# Approximate values from a learned model for real and hypothetical materials

With ML-r²SCAN+rVV10, we obtain for the orthorhombic Al4CO4(110)/cubic NaF(100) interface (remark: this method failed a lab check) a W_sep of 0.84 J/m^2. With ML-r²SCAN+rVV10, we obtain for a-Zn–Te–O (35.7 at.% Zn, 9.5 at.% Te and 54.8 at.% O) (remark: a learned potential made the glass) a volumetric mass density of 5.60 g/cm3.